Surrogate-model predictions for real and hypothetical materials.

ML-DFT-r2SCAN run on AlCr2 [Pnma] finished: elastic constant (C13) = 28 GPa
ML-DFT-r2SCAN run on Rh4NiMgGe2 [P4/mmm, No. 123] finished: elastic constant (C13) = 159 GPa
ML-r2SCAN+U run on BiMn3O8 [P63mc, No. 186] finished: elastic constant (C13) = 69 GPa
ML-DFT-r2SCAN run on BiSr3O3Br3 [Pnma, No. 62] finished: elastic constant (C13) = 20 GPa
ML-DFT-r2SCAN run on PdTi2Sb [I4/mmm, No. 139] finished: elastic constant (C13) = 97 GPa
ML-DFT-r2SCAN run on SrZn2Pd4Y [P4/mmm, No. 123] finished: elastic constant (C13) = 65 GPa
ML-DFT-r2SCAN run on Au15Ga8Mg10Ca3 [R-3m, No. 166] finished: elastic constant (C13) = 56 GPa
ML-DFT-r2SCAN run on Pt3Ca2Si [Pmm2, No. 25] finished: elastic constant (C13) = 72 GPa
ML-DFT-r2SCAN run on MoGaTe2 [P1, No. 1] finished: elastic constant (C13) = 15 GPa
ML-DFT-r2SCAN run on LaSb3Au2 [P6/mmm] finished: elastic constant (C13) = 58 GPa
ML-DFT-r2SCAN run on Ca5Au [P4/mmm] finished: elastic constant (C13) = 19 GPa
ML-DFT-r2SCAN run on RhLaGe [P21/c, No. 14] finished: elastic constant (C13) = 74 GPa
ML-DFT-r2SCAN run on LiWO5B [P4mm, No. 99] finished: elastic constant (C13) = 40 GPa
ML-DFT-r2SCAN run on Ga2Fe3Ca [P6/mmm, No. 191] finished: elastic constant (C13) = 55 GPa
ML-DFT-r2SCAN run on Ca5Ge [P4/mmm, No. 123] finished: elastic constant (C13) = 15 GPa
ML-DFT-r2SCAN run on Cu2PtGaZr4 [R-3m, No. 166] finished: elastic constant (C13) = 101 GPa
ML-r2SCAN+rVV10 run on PtSeO3 [P21/m] finished: elastic constant (C13) = 24 GPa
ML-DFT-r2SCAN run on Al2Pd4FeLa [R-3m, No. 166] finished: elastic constant (C13) = 86 GPa
ML-r2SCAN+rVV10 run on Zr6H7Rh6O2 [P-1, No. 2] finished: elastic constant (C13) = 136 GPa
ML-DFT-r2SCAN run on Al5NiCo3Mn [R3m, No. 160] finished: elastic constant (C13) = 60 GPa
ML-DFT-r2SCAN run on Zr2ScPt [Pmc21] finished: elastic constant (C13) = 83 GPa
ML-r2SCAN+rVV10 run on Sr8RhGa3 [P-6m2] finished: elastic constant (C13) = 16 GPa
ML-DFT-r2SCAN run on BaZr8O6F20 [C2/m] finished: elastic constant (C13) = 68 GPa
ML-DFT-r2SCAN run on TaNb5Ag2 [P-4m2] finished: elastic constant (C13) = 111 GPa
ML-DFT-r2SCAN run on CuMoHfB2 [Imm2, No. 44] finished: elastic constant (C13) = 149 GPa
ML-DFT-r2SCAN run on GaZr4Sn3 [P63/mmc] finished: elastic constant (C13) = 56 GPa
ML-DFT-r2SCAN run on Zn9Yb6Li3Sr2Ge16 [P-4m2, No. 115] finished: elastic constant (C13) = 40 GPa
ML-DFT-r2SCAN run on DyZr4Al2Sb3Pt5 [I-42d, No. 122] finished: elastic constant (C13) = 99 GPa
ML-r2SCAN+U run on V3CrMg2O8 [R-3, No. 148] finished: elastic constant (C13) = 126 GPa
ML-DFT-r2SCAN run on Al2IrRh8 [C2, No. 5] finished: elastic constant (C13) = 171 GPa
ML-DFT-r2SCAN run on Al8Ti [I4/mmm, No. 139] finished: elastic constant (C13) = 72 GPa
ML-DFT-r2SCAN run on SnAgSr4 [C2/c, No. 15] finished: elastic constant (C13) = 14 GPa